compound	symmetry	system	theory	remark	result
monolayer MoSe2 on HfSiS	-	-	ML-r2SCAN+rVV10	-	ideal work of separation (unrelaxed) 0.30 J/m2
Ba4ScFeAs3P	I4mm	-	ML-r²SCAN	-	compression modulus 40.6 GPa
MoSr/a-ZrO2	-	-	ML-r²SCAN	a learned potential made the glass; this method failed a lab check	effective work function 3.56 eV
Mg8Ge2P	C2/m	(40-1) surface	an ML model of the study of adsorption in HSE06+D4 (starting from r2SCAN+rVV10's structures)	-	E_ads of CO (HSE06+D4) -0.77 eV
VPd3Au2 intermetallic	Cmmm	-	ML-r²SCAN	-	estimated electronic band gap 0.00 eV
Li4TeO5	P-1	neutral missing Li atom, under lithium-rich conditions	ML-r²SCAN	-	ΔE_f 5.22 eV
Ag2CdGeTeSe3	Cm	Gd on Ag's site	ML-HSE06	further charges may be stable; 4f levels left out	(+1/0) thermodynamic transition level above the valence band edge 0.67 eV
Ti3O3F6·H2O	Cmm2	-	ML-r²SCAN	-	r2SCAN-calculated ε_inf 3.23
SrIn2Si3O10	P-1	evaluated at temperature T = 300 K	ML-r²SCAN	-	κ_L (isotopically pure) 3.8 W m-1 K-1
Zr2Cr4GeSeS12	P-1	-	ML-r2SCAN+rVV10	-	shear modulus 24.1 GPa
ScMgFeAl3 intermetallic	R3m	-	ML-r²SCAN	-	shear modulus 65 GPa
amorphous Hf60Lu40 oxide	-	-	ML-r²SCAN	a learned potential made the glass	ε_s 17.4
ZnAlPS	R3m	Ga at the Al position	an ML model of the study of a defect (r2SCAN, against HSE06's band edges)	further charges may be stable	defect formation energy E_f (E_F at midgap, most favorable chemical potentials) 0.08 eV
La4AsP3	P-43m	(As_La + La_As) defect complex, charge: 0	ML-r2SCAN+rVV10	-	formation energy of a close antisite pair 6.45 eV
Y2ZnO4	Fd-3m	-	ML-HSE06	-	estimated electronic band gap 4.22 eV
Na6TaSbS8	P-4	-	ML-r2SCAN+rVV10	-	estimated electronic band gap 2.37 eV
SnTa2O6	P31m	-	ML-r2SCAN+U	-	estimated electronic band gap 2.83 eV
LaPd2Zn9	Pnnm	-	ML-r²SCAN	-	intraband plasma frequency 3.74 eV
niobium copper arsenide Nb2CuAs4	Pmc2_1	-	ML-r²SCAN	-	compression modulus 135 GPa
Ba5Li6InGe3F31	I-4	-	ML-r²SCAN	-	hole effective mass m_p* 31.7 mₑ
monolayer Bi2Te3 on Au(100)	-	-	ML-r2SCAN+rVV10	-	ideal work of separation (unrelaxed) 0.86 J/m2
GdTePN4	I-4	(001) surface	ML-r²SCAN	-	γ_surf 0.93 J/m2
ScAg2In intermetallic	P4bm	-	ML-r²SCAN	-	intraband plasma frequency 4.42 eV
lanthanum tin oxide La2SnO5	Pccn	-	ML-r²SCAN	-	hole effective mass m_p* 3.3 mₑ
RuAl4 intermetallic	I4/m	(130) surface	ML-r²SCAN	-	work function φ 4.25 eV
Mg8ZnCdTeS9	P3m1	temperature: 300	ML-r²SCAN	-	κ_L (avg., isotopically pure, 300 K, r2SCAN-BTE) 10.7 W m-1 K-1
Ba2HOBr	C2/m	-	ML-r2SCAN+rVV10	-	hole effective mass m_p* 6.5 mₑ
C6Sr4O2NI	P2_1	-	ML-r2SCAN+rVV10	-	electron effective mass 2.25 mₑ
ZrTiNb2O6N2	P-1	-	ML-r²SCAN	-	r2SCAN-calculated ε_inf 7.36
P-62m CaP(10-10) on R-3m RbHoSe2(0001)	-	-	ML-r2SCAN+rVV10	this method failed a lab check	work of separation 0.42 J/m2
TaOIBr2	C2/m	-	ML-r2SCAN+rVV10	-	electron effective mass 3.0 mₑ
La2WN4	Pnma	(101) surface, from the bulk band edges	ML-r²SCAN	-	E_vac − E_VBM 3.78 eV